Estimates for ideal, clean interfaces

hexagonal Sc₅Si₃(0001)/hexagonal BaAgP(0001); ML-predicted r2SCAN+rVV10 (remark: this method failed a lab check: work of separation); interfacial work of separation: 1.69 J m⁻²